Estimated by a model fitted to DFT

[ML-HSE] 3C-SiC (space group F-43m), hydrogen replacing carbon paired with vanadium replacing silicon (remark: shallow levels aren't counted): (0/1+) CTL above the VBM = 0.29 eV